Predictions of a model fitted to DFT for known or invented materials (not simulated directly)

ML-r²SCAN predicts that Rb$_{3}$OsO$_{5}$ (#63) has a hole effective mass m$_{p}$* of 24.2 m_0.
ML-r2SCAN+rVV10 predicts that amorphous Ti43Y42W15 oxide (remark: a learned potential made the glass) has a Young's modulus of 105 GPa.
ML-r2SCAN+rVV10 gives calcium arsenide (#167) an isotopically pure average lattice thermal conductivity at 300 K (r2SCAN, BTE) of 3.5 W/(m·K).
ML-r2SCAN+rVV10 predicts that BaNiGa (P4/nmm) has a predicted energy band gap of 0.00 eV.
ML-r2SCAN+rVV10 predicts that I4/mcm CuAl2(110) on Fd-3m ZnGa2O4(111) (remark: this method failed a lab check) has a work of separation per unit area of 3.04 J m-2.
ML-r²SCAN predicts that amorphous Mg61Al35Si4 oxide (remark: a learned potential made the glass) has a predicted gap with tail states of 3.61 eV.
ML-r2SCAN+rVV10 predicts that Tm$_{3}$Th$_{6}$Ga$_{2}$N$_{12}$ (#6) has an enthalpy of formation of -1.73 eV/atom.
an ML model of a dielectric-dependent hybrid + SOC gives the K$_{x}$Na$_{1-x}$TaO$_{3}$ (x = 0.5)–CaZrO$_{3}$ heterointerface, (001) orientation, at the in-plane lattice constant of SrTiO$_{3}$ (remark: this method failed a lab check) a conduction-band offset (CaZrO$_{3}$ minus K$_{0.5}$Na$_{0.5}$TaO$_{3}$) of 2.11 eV.
ML-r²SCAN predicts that Hf$_{2}$InGe$_{3}$ (#38) has a bulk modulus K of 113 GPa.
ML-r2SCAN+rVV10 predicts that the NiAl(110)/TaB(101) interface (remark: this method failed a lab check) has an interface separation energy of 3.60 J m-2.
ML-r2SCAN+rVV10 predicts that amorphous As29Sb19Te31Se21 (remark: a learned potential made the glass) has a formation energy per atom of 0.01 eV/atom.
ML-r²SCAN gives Ba7SrBi4At4 (C2/c) a conduction-band effective mass of 0.45 m_0.
ML-r²SCAN gives a neutral niobium-site vacancy (V$_{Nb}$) in Na$_{5}$SrNbP$_{4}$ (#9) (at the Nb-rich extreme) a defect formation enthalpy ΔH$_{f}$ of 4.33 eV.
ML-r2SCAN+rVV10 with HSE06 band edges gives the Cu(111)/NaF(001) interface a Schottky barrier Φ$_{n}$ of 4.31 eV.
ML-r2SCAN+rVV10 predicts that Sn$_{3}$H$_{20}$C$_{20}$S$_{9}$N$_{4}$ (#4) has a hole effective mass m$_{p}$* of 8.6 m_0.
ML-r2SCAN+U predicts that BaMn$_{4}$O$_{5}$ (0 0 1) (#87) has an ionization potential of 3.25 eV.
ML-r2SCAN with HSE06 band edges gives the ZnSe(001)–Mg$_{2}$La interface (remark: this method failed a lab check) a Schottky barrier Φ$_{n}$ of 0.38 eV.
ML-r2SCAN with HSE06 band edges predicts that an arsenic interstitial (As$_{i}$) in BaNaLi$_{2}$Mn$_{2}$As$_{3}$ (#9) (optimal growth conditions for forming the defect) (remark: further charges may be stable) has a ΔH$_{f}$ (E$_{F}$ = E$_{VBM}$ + E$_{g}$/2) of 2.04 eV.
ML-r²SCAN predicts that a neutral niobium-site vacancy (V$_{Nb}$) in Nb$_{3}$Ge$_{5}$ (#204) (at the Nb-rich extreme) has a defect formation enthalpy ΔH$_{f}$ of 2.23 eV.
ML-HSE predicts that CICl$_{2}$F$_{3}$ (#64) has a predicted energy band gap of 3.23 eV.
ML-r²SCAN gives La$_{2}$CaBeS$_{5}$ (#36) a bulk modulus K of 69 GPa.
ML-HSE06 + SOC gives the In$_{0.8125}$Al$_{0.125}$Ga$_{0.0625}$As–In$_{0.25}$Al$_{0.75}$As$_{0.25}$Sb$_{0.75}$ heterointerface, (110) orientation, at the in-plane lattice constant of InAs$_{0.9375}$Sb$_{0.0625}$ (remark: this method failed a lab check) a conduction-band offset (In$_{0.25}$Al$_{0.75}$As$_{0.25}$Sb$_{0.75}$ minus In$_{0.8125}$Al$_{0.125}$Ga$_{0.0625}$As) of 1.30 eV.
ML-r²SCAN predicts that NiRuBi$_{2}$ (#123) has an intrinsic resistivity at 300 K of 27.2 μΩ·cm.
ML-r²SCAN gives Ti$_{5}$Mn$_{4}$Al (#123) a predicted energy band gap of 0.00 eV.
ML-HSE gives Zn$_{7}$BeTeSe$_{7}$ (0001) (#156) (from the bulk band edges) an ionization potential of 5.84 eV.
ML-DD-RSH-CAM predicts that O vacancy in YCdO3 (Pnma) (remark: further charges may be stable) has a (+/0) level relative to the valence band maximum of 1.63 eV.
ML-r²SCAN predicts that MgPt$_{4}$Hg$_{3}$ (#139) has a shear modulus μ of 46.0 GPa.
ML-r²SCAN predicts that SrBi$_{2}$O$_{6}$ (#162) (remark: without LO-TO splitting) has an ω$_{max}$(Γ) of 577 1/cm.
ML-r²SCAN gives MgPb on a-HfO$_{2}$ (remark: a learned potential made the glass; this method failed a lab check) an eWF of 3.37 eV.
ML-DD-RSH-CAM gives a substitutional arsenic impurity at the sulfur site (As$_{S}$) in zirconium trisulfide (#11) (remark: further charges may be stable) a (+/0) level relative to the valence band maximum of 1.26 eV.
ML-r2SCAN+rVV10 predicts that RbTlBiF6 (C2) has a conduction-band effective mass of 6.7 m_0.
ML-HSE06 + SOC predicts that the InAs$_{1-x}$Sb$_{x}$ (x = 0.25)–Al$_{0.9375}$Ga$_{0.0625}$P$_{0.625}$Sb$_{0.375}$ heterointerface, (001) orientation, at the in-plane lattice constant of InP (remark: this method failed a lab check) has a conduction-band offset (Al$_{0.9375}$Ga$_{0.0625}$P$_{0.625}$Sb$_{0.375}$ minus InAs$_{0.75}$Sb$_{0.25}$) of 0.63 eV.